Estimated by a model fitted to DFT

Formula & Functional & Remark & Work of separation [J/m^2] \\
\hline
HoS(100) on top of Ir₃Si₄(100) & estimated r²SCAN+rVV10 & - & 1.97 \\
TiC(100) on top of CdZnTe₂(100) [zincblende (110)] & estimated r²SCAN+rVV10 & this method failed a lab check: work of separation & 0.59 \\
Mg(10-11) on top of CdGeAs₂(100) & estimated r²SCAN+rVV10 & this method failed a lab check: work of separation & 1.28 \\
LaB₆(111) on top of NiB(010) & estimated r²SCAN+rVV10 & - & 2.06 \\
FeBO₃(10-14) on top of Cr₂O₃(10-11) & estimated r²SCAN+rVV10 & - & 1.25 \\
CoGe₂(110) on top of CdGeAs₂(100) & estimated r²SCAN+rVV10 & this method failed a lab check: work of separation & 1.87 \\
CoAl(110)/PdSi(111) stack & estimated r²SCAN+rVV10 & this method has passed no lab check, and failed one on pairs that react & 3.39 \\
Ra(110) on top of YB₁₂(110) & estimated r²SCAN+rVV10 & - & 2.36 \\